# Output of a DFT surrogate (not calculations)

tetragonal Be4Te3Se(102) [No. 121] / ML-r2SCAN+rVV10 / ionization potential: 5.75 eV
tetragonal SnGd2S4(100) [No. 122] / ML-r2SCAN meta-GGA / ionization potential: 4.96 eV
triclinic Li4CaZn3N4(100) [No. 1] / ML-r2SCAN meta-GGA / ionization potential: 3.20 eV
monoclinic SrCaSiO4(100) [No. 11] / ML-r2SCAN meta-GGA / ionization potential: 4.84 eV
BaMn(VO4)2 [C2/m], (11-2) surface / ML-r2SCAN+U / ionization potential: 7.40 eV
orthorhombic K2S3O6(011) [No. 62] / ML-r2SCAN meta-GGA / ionization potential: 5.68 eV
monoclinic Mg3Fe2Nb6O21(11-1) [No. 15] / ML-r2SCAN+U / ionization potential: 7.18 eV
orthorhombic NiCuO2(100) [No. 26] / ML-r2SCAN meta-GGA / ionization potential: 4.97 eV